Estimates for ideal, clean interfaces

* Ge(110) [Fd-3m]/SrS(100) [Fm-3m]: ML-r2SCAN+rVV10 work of separation 0.5 J/m2
* C(110) [Fd-3m]/BaNiF₆(10-10) [R-3m]: ML-r2SCAN+rVV10 work of separation 0.9 J/m2
* Ta₆S(001) [C2/c]/VH₂(111) [Fm-3m]: ML-r2SCAN+rVV10 work of separation 3.4 J/m2
* Cr(110) [Im-3m]/Ba₃MgNb₂O₉(01-11) [P-3m1]: ML-r2SCAN+rVV10 (remark: this method failed a lab check: work of separation) work of separation 2.2 J/m2